## AuNiRhTa [F-43m, #216]
ML-r²SCAN results
reflectance (dip in reflectance): 47.4 %

## Pd$_{7}$Sn$_{4}$In$_{3}$Sc$_{12}$Ce [R-3m, #166]
ML-r²SCAN results
reflectance (dip in reflectance): 42.2 %

## RuNiIr$_{4}$ [P2$_{1}$/c, #14]
ML-r²SCAN results
reflectance (dip in reflectance): 71.3 %

## PdAsO [P2$_{1}$3, #198]
ML-r²SCAN results
reflectance (dip in reflectance): 33.6 %